Machine-learning estimates, not calculations

The As_Ga-Si_Ga complex in monoclinic gallium(III) oxide was studied in estimated HSE06, where its binding energy (positive if they attract) (As_Ga(+2) + Si_Ga(+1) → As_Ga–Si_Ga(+3)) equals -0.57 eV.